formula & functional & remark & modulus of elasticity in tension [GPa] \\
\hline
amorphous HfO2–Sc2O3–SiO2 (90.5 mol% HfO2, 5.3 mol% Sc2O3, 4.2 mol% SiO2) & ML-r²SCAN+rVV10 & a learned potential made the glass & 147 \\
amorphous Si60Ti40 oxynitride with 77% N & ML-r²SCAN+rVV10 & a learned potential made the glass & 179 \\
amorphous Ta2O5–SnO2–B2O3 (43.1 mol% Ta2O5, 46.2 mol% SnO2, 10.8 mol% B2O3) & ML-r²SCAN+rVV10 & a learned potential made the glass & 94 \\
amorphous La0.42Ga0.4Al0.18O0.78N0.48 & ML-r²SCAN+rVV10 & a learned potential made the glass & 94 \\
amorphous Zr31Cu11B21P37 (at.%) & ML-r2SCAN & a learned potential made the glass; the modulus is about 15% above a fully relaxed glass's & 129 \\
amorphous ZnO–Ta2O5–WO3 (70.1 mol% ZnO, 14.9 mol% Ta2O5, 14.9 mol% WO3) & ML-r²SCAN+rVV10 & a learned potential made the glass & 78 \\
amorphous La2O3–Ta2O5–Bi2O3–WO3 (68.3 mol% La2O3, 20.2 mol% Ta2O5, 3.8 mol% Bi2O3, 7.7 mol% WO3) & ML-r²SCAN+rVV10 & a learned potential made the glass & 80 \\
amorphous HfO2–B2O3–GeO2–BaO (53.6 mol% HfO2, 19 mol% B2O3, 14.3 mol% GeO2, 13.1 mol% BaO) & ML-r²SCAN+rVV10 & a learned potential made the glass & 85 \\
amorphous Si64P36 (at.%, density 2.738 g/cm³) & ML-r²SCAN+rVV10 & a learned potential made the glass & 125 \\
amorphous Si0.64La0.36O1.37N0.3 & ML-r²SCAN+rVV10 & a learned potential made the glass & 88 \\
amorphous Bi39Ge23S38 (at.%) & ML-r²SCAN+rVV10 & a learned potential made the glass & 28.3 \\
amorphous Hf0.44La0.38Sc0.18O1.27N0.3 & ML-r²SCAN+rVV10 & a learned potential made the glass & 111 \\
amorphous Si93Te7 oxide & ML-r²SCAN+rVV10 & a learned potential made the glass & 64 \\
amorphous Fe71Hf23Cu6 (at.%) & ML-r2SCAN & a learned potential made the glass; the modulus is about 15% above a fully relaxed glass's & 124 \\
amorphous Ta0.71Zn0.29O1.26N0.54 & ML-r²SCAN+rVV10 & a learned potential made the glass & 116 \\
amorphous Si21As9Te70 (at.%) & ML-r²SCAN+rVV10 & a learned potential made the glass & 16.9 \\
amorphous Sn33Te17S50 (at.%) & ML-r²SCAN+rVV10 & a learned potential made the glass & 26.7 \\
amorphous Sb20Ge27Si7Te46 & ML-r²SCAN+rVV10 & a learned potential made the glass & 26.4 \\
amorphous ZrO2-TiO2 (molar ratio 94:6) & ML-r²SCAN+rVV10 & a learned potential made the glass & 140 \\
amorphous Ge33As20Te28Se19 (at.%) & ML-r²SCAN+rVV10 & a learned potential made the glass & 25.0 \\
amorphous Si48B20Sr18Y14 oxide & ML-r²SCAN+rVV10 & a learned potential made the glass & 64 \\
amorphous GeO2–BaO–TiO2–Bi2O3 (57.4 mol% GeO2, 29.7 mol% BaO, 10.3 mol% TiO2, 2.6 mol% Bi2O3) & ML-r²SCAN+rVV10 & a learned potential made the glass & 54 \\
amorphous P2O5–Lu2O3–Y2O3 (49 mol% P2O5, 37 mol% Lu2O3, 14 mol% Y2O3) & ML-r²SCAN+rVV10 & a learned potential made the glass & 75 \\
amorphous Fe62Hf14B11Co13 & ML-r2SCAN & a learned potential made the glass; the modulus is about 15% above a fully relaxed glass's & 144 \\